Machine-learning estimates, not calculations

{"formula": "β-Ga2O3", "sg": "C2/m", "case": "interstitial H next to interstitial K", "xc": "estimated HSE06", "binding energy, neutral complex from neutral partners [eV]": -0.05}